Properties predicted by machine learning for materials that may not exist (not first-principles results).

Cs2KTl3Br6 (space group C2/m)
functional: ML-r2SCAN+rVV10
predicted band gap: 3.6 eV

Ag2ZnSnSeS3 (space group P-1)
functional: ML-r2SCAN+rVV10
predicted band gap: 0.8 eV

Lu2Ni2O5 (space group Pna21)
functional: ML-r2SCAN+U
predicted band gap: 2.8 eV

CaLa2In2TeSe9 (space group I-42d)
functional: ML-r2SCAN+rVV10
predicted band gap: 1.3 eV

Li6Mn2O5F3 (space group P6_3mc)
functional: ML-r2SCAN+U+rVV10
predicted band gap: 1.5 eV

La2TlIn2Ag2AsO10 (space group I-42m)
functional: ML-r²SCAN
predicted band gap: 1.4 eV

KBa4As3O (space group I4/mcm)
functional: ML-r2SCAN+rVV10
predicted band gap: 1.3 eV

K6AlN3 (space group P2_1/m)
functional: ML-r2SCAN+rVV10
predicted band gap: 0.6 eV

CoPd12Al3 (space group P4/mmm)
functional: ML-r²SCAN
predicted band gap: 0.0 eV

La3TiAs4Ir4 (space group Pmm2)
functional: ML-r²SCAN
predicted band gap: 0.0 eV

TmCaO2 (space group R-3m)
functional: ML-r²SCAN
remark: 4f levels left out
predicted band gap: 0.0 eV

Hf3Pb2B4 (space group P-6m2)
functional: ML-GGA-PBEsol
predicted band gap: 0.0 eV